Estimated by a model fitted to DFT

Compound; Symmetry; Case; Method; Remark; Transition level ε(3−/5−) measured down from the CBM [eV]
hafnium zirconate; Pc, monoclinic; Li-Ba pair (LiZr–BaHf), an ordered alloy; estimated HSE06; shallow levels aren't counted; 3.14